Surrogate-model predictions

formula, space group, case, method, remark, result
zinc-blende aluminum arsenide, F4̄3m, complex of a vacant aluminum site and a sodium substitutional on aluminum, estimated HSE06, shallow levels aren't counted, trap level E_t − E_v (−3/−4) 1.76 eV
monoclinic HfO2, P21/c, N on O's site next to Si on O's site, ML-estimated HSE06, shallow levels aren't counted, trap level E_t − E_v (−1/−3) 4.07 eV
cubic BAs, F-43m, F on As's site next to interstitial Co, ML-HSE06, -, "binding energy E_b (F_{As}[−1] + Coᵢ[0] ⇌ (F_{As}–Coᵢ)[−1], positive means attraction) 2.26 eV"
2H-tungsten disulfide, P6₃/mmc, complex of a silicon substitutional on tungsten and a carbon substitutional on sulfur, ML-predicted HSE06, -, "binding energy E_b (C_{S}[−1] + Si_{W}[−1] ⇌ (C_{S}–Si_{W})[−2], positive means attraction) 0.12 eV"
bixbyite indium oxide, -, complex of a hafnium substitutional on indium and a beryllium substitutional on indium, surrogate HSE06, -, "binding energy E_b (Be_{In}[−1] + Hf_{In}[+1] ⇌ (Be_{In}–Hf_{In})[0], positive means attraction) 0.52 eV"
4H-silicon carbide, P6₃mc, complex of lithium at an interstitial site and a fluorine substitutional on carbon, ML-predicted HSE06, -, "binding energy E_b (Fermi level at the valence band maximum, positive means attraction) -1.04 eV"
cubic gallium phosphide, F4̄3m, "Ruᵢ diffusion, zinc-blende, q=+2", estimated HSE06, -, migration barrier 1.49 eV
cubic YAG, Ia3̄d, "Sᵢ diffusion, garnet, q=0", ML-estimated HSE06, -, migration barrier 0.93 eV
hexagonal La2O3, P-3m1, N on O's site next to S on O's site, estimated HSE06, -, "binding energy E_b (Fermi level in the middle of the gap, positive means attraction) 0.22 eV"
trigonal silica, P3₂21, "Nᵢ diffusion, α-quartz, q=+1", surrogate HSE06, -, migration barrier 1.68 eV
cubic carbon, Fd3̄m, "Niᵢ diffusion, diamond-cubic, q=+2", ML-HSE06, -, migration barrier 1.05 eV
wurtzite GaN, P63mc, Ge on Ga's site next to Mn on Ga's site, ML-estimated HSE06, shallow levels aren't counted, trap level E_t − E_v (+1/0) 1.17 eV
2H-WSe2, P63/mmc, As on W's site next to interstitial C, estimated HSE06, -, "binding energy E_b (neutral defects, positive means attraction) 1.78 eV"
tetragonal germanium dioxide, P4₂/mnm, "Sᵢ diffusion, rutile, q=+2", surrogate r2SCAN, -, migration barrier 1.47 eV
c-silicon, -, complex of iron at an interstitial site and iron at an interstitial site, estimated HSE06, -, "binding energy E_b (Feᵢ[0] + Feᵢ[0] ⇌ (Feᵢ–Feᵢ)[0], positive means attraction) 0.35 eV"
cuprite (cuprous oxide), -, complex of a nitrogen substitutional on oxygen and a carbon substitutional on copper, ML-predicted HSE06, shallow levels aren't counted, trap level E_t − E_v (+1/0) 0.09 eV
HfZrO4, Pc, "Na on Zr's site next to interstitial H, an ordered alloy", ML-HSE06, -, "binding energy E_b (Fermi level in the middle of the gap, positive means attraction) 1.04 eV"
alpha-alumina, -, complex of an yttrium substitutional on aluminum and a manganese substitutional on aluminum, estimated HSE06, -, "binding energy E_b (Fermi level at the valence band maximum, positive means attraction) -0.17 eV"
diamond-cubic Ge, Fd-3m, Cl on Ge's site next to Ga on Ge's site, ML-estimated HSE06, -, "binding energy E_b (Cl_{Ge}[+1] + Ga_{Ge}[−1] ⇌ (Cl_{Ge}–Ga_{Ge})[0], positive means attraction) 1.03 eV"
wurtzite AlN, P63mc, vacancy of Al next to a vacancy of Al, ML-predicted HSE06, -, "binding energy E_b (Va_{Al}[−3] + Va_{Al}[−2] ⇌ (Va_{Al}–Va_{Al})[−5], positive means attraction) -1.85 eV"
rutile SnO2, P42/mnm, B on Sn's site next to Zn on Sn's site, ML-predicted HSE06, -, "binding energy E_b (B_{Sn}[+1] + Zn_{Sn}[+1] ⇌ (B_{Sn}–Zn_{Sn})[+2], positive means attraction) 0.92 eV"
zircon-type ZrSiO₄, -, complex of cobalt at an interstitial site and a tungsten substitutional on zirconium, ML-predicted HSE06, shallow levels aren't counted, trap level E_t − E_v (−1/−2) 5.71 eV
cubic indium phosphide, F4̄3m, complex of a magnesium substitutional on indium and a lutetium substitutional on indium, estimated HSE06, -, "binding energy E_b (neutral defects, positive means attraction) 0 eV"
rhombohedral lithium tantalate, R3c, "migration of the S_{O}–Va_{O} pair, rhombohedral, q=0", ML-HSE06, -, migration barrier 3.65 eV
B1 magnesium oxide, -, complex of iron at an interstitial site and a nitrogen substitutional on oxygen, ML-predicted HSE06, -, "binding energy E_b (N_{O}[−1] + Feᵢ[0] ⇌ (N_{O}–Feᵢ)[−1], positive means attraction) 0.35 eV"
orthorhombic disilicon dinitride oxide, Cmc2₁, complex of a vacant oxygen site and an iodine substitutional on nitrogen, ML-HSE06, shallow levels aren't counted, trap level E_t − E_v (+4/+2) 0.15 eV
hexagonal tantalum nitride, P6̄m2, "migration of the Sn_{Ta}–Va_{Ta} pair, WC-type", ML-estimated r2SCAN, -, migration barrier 3.58 eV
2H-MoS2, P63/mmc, Be on Mo's site next to Ti on Mo's site, ML-estimated HSE06, shallow levels aren't counted, trap level E_t − E_v (−2/−3) 1.19 eV
m-zirconia, -, complex of cobalt at an interstitial site and a sulfur substitutional on oxygen, ML-estimated HSE06, shallow levels aren't counted, trap level E_t − E_v (+6/+5) 0.98 eV
zinc-blende GaSb, F-43m, Mo on Ga's site next to Si on Sb's site, estimated HSE06, -, "binding energy E_b (Mo_{Ga}[0] + Si_{Sb}[−1] ⇌ (Mo_{Ga}–Si_{Sb})[−1], positive means attraction) 0.1 eV"
B4 zinc oxide, -, complex of a manganese substitutional on zinc and an aluminum substitutional on zinc, ML-estimated HSE06, -, "binding energy E_b (Al_{Zn}[+1] + Mn_{Zn}[0] ⇌ (Al_{Zn}–Mn_{Zn})[+1], positive means attraction) 0.08 eV"
β-silicon nitride, -, complex of iron at an interstitial site and a sulfur substitutional on nitrogen, estimated HSE06, -, "binding energy E_b (S_{N}[+1] + Feᵢ[0] ⇌ (S_{N}–Feᵢ)[+1], positive means attraction) 0.37 eV"